Ba2ScGaSnO3 [No. 129], (001) surface plane by ML-r2SCAN meta-GGA => work function 1.34 eV
ScGaAs2 [No. 26] by ML-r2SCAN meta-GGA (remark: without LO-TO splitting) => highest zone-center phonon 289 cm⁻¹
Zr2Ta2W2Zn [I4/mmm] by ML-r2SCAN meta-GGA => shear modulus 56 GPa
Ho2IrAg3 [Cm], neutral Ag vacancy, Ag-rich by ML-r2SCAN meta-GGA => formation energy 0.72 eV
Cd2NiIrO6 [No. 1] by ML-r2SCAN+U => hole mass 3.7 m_e
Cd3Te2S [No. 9], Dy-for-Cd substitution by ML-r2SCAN+rVV10 with HSE06 band edges (remark: further charges may be stable; 4f levels left out) => transition level above valence band (+1/0) 1.53 eV
Ca3Pb3Si6S16 [No. 12] by ML-r2SCAN+rVV10 => bulk modulus 33.8 GPa
PbSn3S4 [No. 6] by ML-HSE06 hybrid DFT => predicted band gap 1.20 eV
Na3Ce2PuBi2S9 [No. 12] by ML-r2SCAN meta-GGA => electron effective mass 14.6 electron masses
TiGe2N4 [P63/mmc] by ML-HSE06 hybrid DFT => formation energy -0.46 eV per atom
Cu(111) on Li3PO4(110) (lithiophosphate structure) by ML-r2SCAN+rVV10 with HSE06 band edges => electron barrier 4.76 eV
cubic SrZrO3 (100)/hexagonal GaN (0001)B stack, fit 4 by ML-r2SCAN+rVV10 with HSE06 band edges => valence offset (film less substrate) -0.47 eV
Mg2HfZn6 [No. 5] by ML-r2SCAN meta-GGA => plasma frequency 4.36 eV
CsPa(PO4)2 [No. 147] by ML-r2SCAN meta-GGA => hole mass 5.1 m_e
HfTiO4 [I41md], Hf migration by the vacancy mechanism, charge: 3, path: the easiest by ML-r2SCAN on a learned potential's paths => migration barrier 2.67 eV
In3Pt deposited on a-ZrO2 by ML-r2SCAN meta-GGA (remark: a learned potential made the glass; this method failed a lab check) => effective work function 4.00 eV